Estimates, from a fitted model

compound | ML-estimated melting point [kelvins]
Tl2Sn(VSe3)2 = 1036
TiNi2 = 1535
MnBr = 1045
Na2Ta3Sn6 = 1294
BiPt3 = 1381
O3P7 = 720
Na5Sn2 = 837
TbBr6Cl3 = 435
PrBiO3 = 1662
YbMn3 [#59] = 1333
RbS2 = 664
Sn7Co3 = 1098
BCl6K3 = 651
CeSn = 1753
Sm26Ru8Au9 = 1189
ClO = 157
PrSn = 1781
InCl3 [#176] = 665
Cs2NaI3 = 801
Mo2PdO7 = 990
EuCdSnS4 = 1256
MnOs2 [P63/mmc] = 2466
Br3N [#62] = 244
TeBr4 [C2/c] = 454
Cs3InCl6 = 900
CaIr5 = 2228
Ca26Ga9Ru8 = 1014
Na4CoHIO7 = 962
Na8CeO6 = 1287
Sr4In3 = 1018
ScAuS3 = 1216
Bi4Se2.8S0.2 = 868